{"formula": "Co₆Ga₁₅Mn₃Ni₁₅Ta", "sg": "R3̄m, no. 166", "xc": "ML-r2SCAN", "estimated energy gap [eV]": 0.00}
{"formula": "(Ac,Ti)Ox-inserted amorphous SiO₂/HfO₂ (inserted cations: 75% Ac, 25% Ti)", "xc": "ML-r2SCAN", "remark": "a learned potential made the glass; this method failed a lab check; the HfO2 is largely crystalline", "threshold voltage shift [V]": -0.493}
{"formula": "In₀.₃₁₂₅Ga₀.₆₈₇₅As₀.₀₆₂₅Sb₀.₉₃₇₅/In₀.₅₆₂₅Al₀.₄₃₇₅As₀.₃₁₂₅Sb₀.₆₈₇₅ on InAs(001)", "xc": "ML-HSE06 + SOC", "remark": "this method failed a lab check", "CBO (second layer − the first layer) [eV]": 0.18}
{"formula": "Al₉Hf₄Mn₃Ni₂", "sg": "C2/m, no. 12", "case": "(112) surface", "xc": "ML-r2SCAN", "surface formation energy [J/m^2]": 1.93}
{"formula": "AsCdIn₃Te₄", "sg": "P1, no. 1", "xc": "ML-r2SCAN+rVV10", "hole effective mass [m_0]": 0.50}
{"formula": "non-crystalline Co₆₉Zr₁₈B₇Si₆", "xc": "ML-r2SCAN", "remark": "a learned potential made the glass; the modulus is about 15% above a fully relaxed glass's", "Young modulus [GPa]": 143}
{"formula": "80HfO₂-20ZrO₂ glass (mol%)", "xc": "ML-r2SCAN+rVV10", "remark": "a learned potential made the glass", "mass density (ρ) [g/cc]": 8.72}
{"formula": "44.6HfO₂–34.9WO₃–10.2La₂O₃–10.2Nb₂O₅ glass (mol%)", "xc": "ML-r2SCAN", "remark": "a learned potential made the glass", "low-frequency dielectric constant": 15.9}
{"formula": "Nb₂₇Si₁₉Se₅₄ glass", "xc": "ML-r2SCAN", "remark": "a learned potential made the glass", "low-frequency dielectric constant": 12.1}
{"formula": "ML PtS₂/Mo (111) interface", "xc": "ML-r2SCAN+rVV10", "unrelaxed work of adhesion [J/m^2]": 4.37}
{"formula": "In₂PS", "sg": "P4/mmm, no. 123", "xc": "ML-r2SCAN+rVV10", "modulus of rigidity (G) [GPa]": 43.9}
{"formula": "Ni₃S", "sg": "Cmcm, no. 63", "case": "neutral S monovacancy, S-rich", "xc": "ML-r2SCAN", "E_form [eV]": 3.03}
{"formula": "BiF₅Ge₆Mg₂Se₁₃", "sg": "P1̄, no. 2", "xc": "ML-r2SCAN+rVV10", "enthalpy of formation [eV per atom]": -1.13}
{"formula": "C₄PtTh₆", "sg": "Cmcm, no. 63", "case": "neutral Pt monovacancy, Pt-rich", "xc": "ML-r2SCAN", "E_form [eV]": 3.14}
{"formula": "29In₂O₃–46.5SiO₂–24.5HfO₂ glass (mol%)", "xc": "ML-r2SCAN+rVV10", "remark": "a learned potential made the glass", "mass density (ρ) [g/cc]": 5.73}
{"formula": "C₂Er₂Lu", "sg": "P3m1, no. 156", "case": "(101̄2) surface", "xc": "ML-r2SCAN", "E_ads(C) from r2SCAN [eV]": 1.46}